Surrogate-model predictions

Calculations on Fe at a site normally held by Sr with Mg substituting for Sr as its nearest neighbour in tetragonal SrTiO3 (space group I4/mcm) with ML-HSE06 (remark: shallow levels aren't counted) yield a +1/0 thermodynamic level (from VBM) of 1.56 eV. With estimated HSE06, we obtain for Be on W's site next to a vacancy of Se in 2H-WSe2 (space group P63/mmc) a pair binding energy for a Fermi level at the valence band's top of 1.48 eV. With ML-HSE06, we obtain for the N_O-Y_Al pair in θ-Al2O3 a binding energy for E_F pinned at the valence band's top of 0.2 eV. With ML-HSE06, we obtain for B on Hf's site next to Sr on Hf's site in hafnon, HfSiO4 a binding energy with pair and constituents neutral of 1.71 eV. Calculations on Cu on Al's site next to Sr on La's site in rhombohedral LaAlO3 (space group R-3c) with estimated HSE06 (remark: shallow levels aren't counted) yield a charge transition level (+1/0) below the conduction band minimum of 5.02 eV. With ML-predicted HSE06, we obtain for interstitial Na as a nearest neighbour of Mn on the Ga sublattice in wurtzite GaN a fixed-charge binding energy for Mn_Ga(-1) + Na_i(+1) → Mn_Ga–Na_i(0) of 0.67 eV. With ML-predicted r2SCAN, we obtain for diffusing Mn interstitials [0] in In2O3 (space group Ia-3) (bixbyite) a migration barrier of 0.56 eV. Calculations on Ti_Cd with a neighbouring V_Cd in the -2 charge state in CdTe (space group F-43m) (zinc-blende) with estimated HSE06 yield a migration energy of 1.4 eV. With ML-predicted HSE06, we obtain for Ti on Zr's site next to Zn on Zr's site in monoclinic ZrO2 (space group P21/c) (remark: shallow levels aren't counted) a ε(+3/+2) − E_V of 0.15 eV. With ML-predicted HSE06, we obtain for the Mo_Hf-Sc_Hf complex in monoclinic HfO2 a complex binding energy with E_F at the conduction band's bottom of -0.42 eV. Calculations on Si in place of one Ge atom paired with Zr at a Ge site in germanium with ML-HSE06 yield a E_B (neutral) of 0.02 eV. With estimated HSE06, we obtain for a single Fe interstitial immediately neighbouring substitutional Li on the Ga site in β-Ga2O3 (space group C2/m) (remark: shallow levels aren't counted) an energy of the +2/+1 transition above the valence band top of 0.72 eV. Calculations on the first-neighbour pair formed by interstitial H and N at an interstitial site in ceria (CeO2) (space group Fm-3m) with estimated HSE06 (remark: shallow levels aren't counted) yield a transition level below conduction band (+3/+2) of 2.09 eV. With surrogate HSE06, we obtain for a nearest-neighbor pair of an extra, interstitial Na atom and a C atom at an interstitial site in zinc-blende ZnS (space group F-43m) (remark: shallow levels aren't counted) a +1/0 level relative to the VBM of 1.97 eV. Calculations on an extra, interstitial K atom beside Zn on the Si site in SiGe, ordered as zinc blende (the real alloy is random) with ML-predicted HSE06 yield a binding energy of the complex formed via Zn_Si(-2) + K_i(+1) → Zn_Si–K_i(-1) of 0.87 eV. Calculations on the As_Ge-Hf_Ge complex in rutile GeO2 (space group P42/mnm) with ML-estimated HSE06 yield a pair binding energy (As_Ge(+1) + Hf_Ge(0) → As_Ge–Hf_Ge(+1)) of 0.12 eV. Calculations on the 1NN complex of one Be atom in an interstitial position with the Be interstitial in cubic Sc2O3 (space group Ia-3) with ML-HSE06 (remark: shallow levels aren't counted) yield an energy of the +4/+2 transition above the valence band top of 3.81 eV. Calculations on the first-neighbour pair formed by a single Ga vacancy and one As atom in place of a host Ga atom in zinc-blende GaAs with estimated HSE06 yield an energy lowering upon pairing, As_Ga(+2) + v_Ga(-1) → As_Ga–v_Ga(+1) of 0.99 eV. With ML-estimated HSE06, we obtain for a nearest-neighbor pair of Zn at a Si site and a Ga_Si substitution in alpha-quartz SiO2 (space group P3221) (remark: shallow levels aren't counted) a transition level above valence band (-1/-2) of 2.88 eV. With surrogate HSE, we obtain for Li on B's site next to interstitial vanadium (V, which isn't a vacancy) in h-BN (space group P63/mmc) a pairing energy (positive if bound) for Li_B[−1] + vanadium_i[+1] ⇌ (Li_B-vanadium_i)[0] of 4.26 eV. With ML-estimated HSE06, we obtain for the nearest-neighbour configuration of S substituting for O and substitutional In on the La site in hexagonal La2O3 (remark: shallow levels aren't counted) a thermodynamic charge transition level (0/-2) from the valence band of 4.74 eV. With estimated HSE06, we obtain for P occupying one N site in the first coordination shell of Hf substituting for Al in wurtzite AlN (space group P63mc) a neutral binding energy of 0.3 eV. With ML-HSE06, we obtain for B on Zn's site next to F on O's site in wurtzite ZnO a binding energy of the pair in charge state +2 of -0.25 eV. With estimated HSE06, we obtain for the Se-on-C substitution in the first coordination shell of a single O atom replacing C in diamond (C) (remark: shallow levels aren't counted) a transition level above valence band (0/-1) of 4.15 eV.